a-SiLuAlON (31.4 at.% Si, 5.1 at.% Lu, 2.8 at.% Al, 32.8 at.% O and 27.9 at.% N)
functional: ML-r²SCAN with HSE06's shift
remark: a learned potential made the glass; this method failed a lab check
estimated E_Tauc: 4.94 eV

Sc5Sb3(011) surface (space group Pnma, No. 62)
functional: ML-r2SCAN
WF: 3.51 eV

BaMg2BiSb(11-20) surface (space group P3m1, No. 156), from the bulk band edges
functional: ML-HSE06
IP: 4.09 eV

Hf11Al10Zn3Ag (space group P-3m1, No. 164)
functional: ML-r2SCAN
ω_p: 2.48 eV

RbNa2AlH6 (space group R3, No. 146)
functional: ML-r2SCAN
electron effective mass m*: 0.49 m₀

MnFeV2O8 (space group P1, No. 1), at 300 K
functional: ML-r²SCAN+U
lattice contribution to thermal conductivity in the isotopically pure limit: 4.1 W/(m K)

SrCa2Al11As4Rh4 (space group P4/mmm, No. 123)
functional: ML-r2SCAN
ΔE_f: -0.83 eV per atom

Sr5Zn2Cu2Se2O7 (space group P1, No. 1)
functional: ML-r²SCAN and PBEsol+U
static relative permittivity: 16.4

tetragonal TiSb2 (112)/yellow TlI (010) contact
functional: ML-r²SCAN+rVV10 with HSE06 band edges
remark: this method failed a lab check
Schottky barrier Φ_n: 0.79 eV

YCuO2 (space group P63/mmc, No. 194)
functional: ML-PBEsol
remark: without LO-TO splitting
highest optical phonon frequency at Γ: 719 cm⁻¹

WIn2N4(0001) surface (space group R3m, No. 160)
functional: ML-r²SCAN+rVV10
specific surface energy: 0.88 J/m^2

GaAsSb (Sb content 62.5%)/GaAsP (P content 37.5%), strained to GaAs0.375Sb0.625 (001)
functional: ML-HSE06+SOC
remark: this method failed a lab check
VBO (GaAs0.375Sb0.625 − GaAs0.625P0.375): 0.30 eV